Surrogate-model predictions

| Formula | Theory | Remark | Work of separation W_sep [J m⁻²] |
|---|---|---|---|
| film of ZrPtGe(101) (Pnma) on InSe(0001) (R3m) | ML-r2SCAN+rVV10 | this method failed a lab check: work of separation | 0.8 |